# Approximate values from a learned model for possibly hypothetical materials

Task: estimate the ML-r²SCAN+rVV10 result for KGdS₂ [R3̄m, No. 166] (at 300 K).
Answer: κ_L (isotopically pure) 5.1 W/m·K

Q: What does ML-r2SCAN give for KCa₆Ga₃Ag₂Te₁₂ [P1̄, No. 2]?
A: The mean κ_lat at 300 K with no phonon–isotope scattering (r2SCAN phonon BTE) is 0.45 W/m·K.

Task: estimate the ML-r²SCAN+rVV10 result for In₄Ge₃Se₄S [R3̄m, No. 166].
Answer: mean κ_lat at 300 K with no phonon–isotope scattering (r2SCAN phonon BTE) 6.9 W/m·K

Task: estimate the ML-r²SCAN+rVV10 result for PbGeTe₂ [Pm, No. 6].
Answer: mean κ_lat at 300 K with no phonon–isotope scattering (r2SCAN phonon BTE) 1.56 W/m·K

Task: estimate the ML-r²SCAN+rVV10 result for Gd(SH)₂Br [P2₁/m, No. 11] (at 300 K).
Answer: κ_L (isotopically pure) 2.22 W/m·K

Task: estimate the ML-r2SCAN result for Ga₃Si₈Ag₃Te₃Se₂S₉ [P1̄, No. 2] (at 300 K).
Answer: κ_L (isotopically pure) 1.25 W/m·K

Task: estimate the ML-r2SCAN result for Ra₃NbF₁₀ [Cmcm, No. 63] (at 300 K).
Answer: κ_L (isotopically pure) 1.16 W/m·K

Q: What does ML-r2SCAN give for Y6MoW2N12 [Fddd] (at 300 K)?
A: The κ_L (isotopically pure) is 5.5 W/m·K.

Task: estimate the ML-r²SCAN+D4 result for P2SiAs3 [C2/c].
Answer: mean κ_lat at 300 K with no phonon–isotope scattering (r2SCAN phonon BTE) 12.7 W/m·K

Q: What does ML-r2SCAN give for MgNbVIr₃Sb₃ [Cm, No. 8] (at 300 K)?
A: The κ_L (isotopically pure) is 11.0 W/m·K.

Task: estimate the ML-r²SCAN+rVV10 result for MgBe₃S₄ [P4̄3m, No. 215] (at 300 K).
Answer: κ_L (isotopically pure) 35 W/m·K

Task: estimate the ML-r²SCAN+rVV10 result for Ca₂Cu₃Sb₅Te₆Se₄ [Pnma, No. 62] (at 300 K).
Answer: κ_L (isotopically pure) 0.60 W/m·K